# Predictions of a model fitted to DFT for possibly hypothetical materials (not calculations)

We ran ML-r2SCAN meta-GGA on Al2 Fe2 Ga1 Te2 (P3) and found that its energy of formation is -0.2 eV per atom.

When HgCdTe2 (001) [zincblende (100)]/Sm2O2Te (102) is calculated with ML-r²SCAN+rVV10 with HSE06 band edges (remark: 4f levels left out), the valence offset (film less substrate) is -0.2 eV.